Machine-learning estimates for known or invented materials.

1. SrLaMgTaO₆ (Pc), titanium incorporated on the tantalum sublattice: ML-hybrid DFT (HSE06) (remark: further charges may be stable) transition level above valence band (0/-1) 1.0 eV